Calculated results with some random noise added

Calculations on a vacancy on the O site paired with the Si vacancy in ZrSiO4 (I41/amd) with approximate HSE06 (remark: v_O–v_Si(+2) can rearrange into a lower defect; the host may rearrange around v_O–v_Si(+2); v_O–v_Si can rearrange into a lower defect; v_Si(0) can rearrange into a lower defect; the host may rearrange around v_Si(0); v_Si can rearrange into a lower defect) yield an equilibrium binding energy at the valence band's top of 2.83 eV. Calculations on one Ga atom in place of a host As atom with Te at a site normally held by As as its nearest neighbour in zinc-blende GaAs with approximate HSE06 yield a reaction energy gain for Ga_As(-1) + Te_As(+1) → Ga_As–Te_As(0) of 0.04 eV. With approximate HSE06, we obtain for one Hf atom in place of a host Al atom and a vacancy on the Al sublattice on neighbouring sites in θ-Al2O3 (remark: at or just beyond a band edge in HSE06) a -2/-3 level below the conduction band minimum of -0.24 eV. With approximate HSE06, we obtain for the C_Ga-O_N complex in wurtzite GaN an association energy for C_Ga(+1) + O_N(+1) + e⁻ → C_Ga–O_N(+1) of 1.1 eV. With approximate HSE06, we obtain for Zn on Ga's site next to interstitial H in In0.5Ga0.5As, with In and Ga in alternate (001) planes (the real alloy is mostly random) a binding energy (positive if they attract) (Zn_Ga(-1) + H_i(+1) → Zn_Ga–H_i(0)) of 1.15 eV. With approximate HSE06, we obtain for S on N's site next to a vacancy of Al in wurtzite AlN (P63mc) (remark: S_N–v_Al can rearrange into a lower defect) a transition level above valence band (-1/-2) of 2.54 eV. With approximate HSE06, we obtain for the Zr_In-O_i complex in cubic In2O3 a binding energy of the +1 complex of 0.56 eV. Calculations on Sb substituting Si and migrating via a Si vacancy [-2] in SiC (P63mc) (4H, unpaired electrons: 1) with approximate r2SCAN yield a diffusion barrier (at least along [1 2 0]) of 3.5 eV. Calculations on diffusing F interstitials in charge state -1 in ZnS (F-43m) (zinc-blende) with approximate HSE06 yield a long-range migration barrier (in all three dimensions) of 0.86 eV. Calculations on La substituting for Hf with Mg on the Hf sublattice as its nearest neighbour in HfZrO4 (Pc) (an ordered alloy) with approximate HSE06 (remark: the host may rearrange around La_Hf–Mg_Hf(+1)) yield a ε(+1/0) − E_V of 0.41 eV. Calculations on Pt_i carrying total charge +2 in orthorhombic YF3 with approximate r2SCAN yield a migration barrier (along [0 1 0]) of 1.81 eV. With approximate HSE06, we obtain for the F_i defect directly beside Nb at a site normally held by Hf in monoclinic HfO2 (remark: Nb_Hf–F_i can rearrange into a lower defect) a transition level above valence band (0/-1) of 3.85 eV. Calculations on the As_Si-Ga_Si pair in alpha-quartz SiO2 (P3221) with approximate HSE06 yield a +1/0 charge-state transition energy above the VBM of 0.25 eV. Calculations on a vacant O site and H at an interstitial site on neighbouring sites in InGaZnO4 (P2/m) (an ordered alloy) with approximate HSE06 yield a pair binding energy (v_O(0) + H_i(+1) → v_O–H_i(+1)) of 1.06 eV. With approximate HSE06, we obtain for a Sr_Zr substitution beside Ge substituting for Zr in monoclinic ZrO2 (P21/c) a charge transition level (-2/-4) below the conduction band minimum of 1.12 eV. With approximate r2SCAN, we obtain for Sn_i in the 0 charge state in bixbyite Y2O3 (remark: The lowest form's or the saddle's largest moves, in the smaller cell and then in HSE06, add up to over 0.8 Å, so HSE06's value is less sure) a migration barrier (in all three dimensions) of 1.42 eV. Calculations on the H_i defect directly beside one Y atom in place of a host Ca atom in fluorite CaF2 with approximate HSE06 (remark: the host may rearrange around Y_Ca–H_i(-1); the host may rearrange around Y_Ca–H_i(-2)) yield a transition level above valence band (-1/-2) of 9.23 eV. Calculations on one In atom in place of a host Sn atom adjacent to the Sb_Sn substitutional defect in rutile SnO2 with approximate HSE06 yield a binding energy (positive if they attract) (In_Sn(0) + Sb_Sn(+1) → In_Sn–Sb_Sn(+1)) of 0.39 eV. With approximate HSE06, we obtain for interstitial P diffusion in HfSiO4 (I41/amd) (zircon-type, charge +5) (remark: r2SCAN's barrier changed by -0.31 eV from the smaller supercell to the larger, so it may not be converged in the cell's size; In r2SCAN a form with the displaced host atom further from the guest, or the host further rearranged, lies up to 0.6 eV below the lowest compact form) a migration barrier (along [0 0 1]) of 1.88 eV. Calculations on the nearest-neighbour configuration of one H atom in an interstitial position and an extra H atom between lattice sites in bulk hexagonal BN with approximate HSE06 (remark: H_i–H_i(+2) is lower with its parts further apart) yield a binding energy (positive if they attract) (H_i(+1) + H_i(+1) → H_i–H_i(+2)) of -0.96 eV. Calculations on Al replacing a Si atom next to substitutional S on the Si sublattice in diamond cubic Si (Fd-3m) with approximate HSE06 yield a binding energy of the 0 complex of 1.14 eV. Calculations on substitutional Mg on the Co sublattice diffusing with a Co vacancy in CoSi2 (Fm-3m) (fluorite-type) with approximate r2SCAN yield a migration barrier (in all three dimensions) of 3.47 eV. Calculations on the nearest-neighbour configuration of Na occupying one Cd site and the Na-on-Cd substitution in zinc-blende CdTe with approximate HSE06 (remark: a lower state of Na_Cd–Na_Cd(0) may be missing) yield a binding energy, neutral complex from neutral partners of 1 eV. With approximate HSE06, we obtain for a nearest-neighbor pair of a vacancy on the N site and C substituting for N in beta-Si3N4 a binding energy at E_F = the conduction band's bottom of -1.14 eV. With approximate HSE06, we obtain for the N_O-V_O complex in cuprite (Cu2O) a ε(0/-1) above the valence band maximum of 0.66 eV. With approximate HSE06, we obtain for chlorine migration by the interstitial mechanism in BAs (F-43m) (zinc-blende, charge -1) an energy barrier for diffusion (excluding formation) (in all three dimensions) of 1.89 eV. Calculations on Se substituting for P immediately neighbouring one Sn atom in place of a host In atom in zinc-blende InP (F-43m) with approximate HSE06 yield a binding energy evaluated at mid-gap of -0.81 eV. With approximate HSE06, we obtain for hafnium substituting for gallium paired with a magnesium atom occupying a gallium site in beta-Ga2O3 (C2/m) a binding energy (positive if they attract) (Hf_Ga(+1) + Mg_Ga(0) → Hf_Ga–Mg_Ga(+1)) of 0.14 eV. Calculations on substitutional Si on the Sc site next to the Zr_Sc substitutional defect in bixbyite Sc2O3 with approximate HSE06 yield a (+2/+1) level measured from the valence band maximum of 4.9 eV. Calculations on the +2 state of the interstitial Ta atom in quartz-type GeO2 (unpaired electrons: 1) with approximate r2SCAN (remark: In r2SCAN a form with the displaced host atom further from the guest, or the host further rearranged, lies up to 0.3 eV below the lowest compact form) yield an energy barrier for diffusion (excluding formation) (along [0 0 1]) of 1.22 eV. With approximate HSE06, we obtain for Cu on Zn's site next to a vacancy of Zn in B4 ZnO a reaction energy gain for Cu_Zn(0) + v_Zn(+1) → Cu_Zn–v_Zn(+1) of 0.08 eV. With approximate r2SCAN, we obtain for the Si_Ti–V_Ti complex in rock-salt TiN (remark: The lowest form has the vacancy as far from the guest as the definition allows, so they may repel, and be kept together only by the definition) a rate-limiting migration barrier (in all three dimensions) of 3.65 eV.